Approximate values from a learned model for real and hypothetical materials (not simulated directly)

We ran ML-r²SCAN+rVV10 shifted to the HSE06 gap on Ag2ThBr8 (C2/m) and found that its linear absorption coefficient (direct transitions, 589 nm) is 0.0 per μm.
When K4TlF5 (I4) is calculated with ML-r²SCAN shifted to the HSE06 gap+SOC, the linear absorption coefficient (direct transitions, 589 nm) is 0.0 per μm.
We ran ML-r²SCAN+rVV10 shifted to the HSE06 gap on BaTeSe (Cc) and found that its linear absorption coefficient (direct transitions, 589 nm) is 25.2 per μm.
We ran ML-r²SCAN+rVV10 shifted to the HSE06 gap on Cd3SnTe2Cl6 (P-1) and found that its linear absorption coefficient (direct transitions, 589 nm) is 0.0 per μm.
When Ca2B2SiO7 (P1) is calculated with ML-r²SCAN shifted to the HSE06 gap, the linear absorption coefficient (direct transitions, 589 nm) is 0.0 per μm.
We ran ML-r²SCAN shifted to the HSE06 gap on In2O5H2 (Cmmm) and found that its linear absorption coefficient (direct transitions, 589 nm) is 0.0 per μm.
When BiTeO4F (P2_1/c) is calculated with ML-r²SCAN shifted to the HSE06 gap, the linear absorption coefficient (direct transitions, 589 nm) is 0.0 per μm.
When GaSiSbSe (R3m) is calculated with ML-r²SCAN+rVV10 shifted to the HSE06 gap, the linear absorption coefficient (direct transitions, 589 nm) is 2.9 per μm.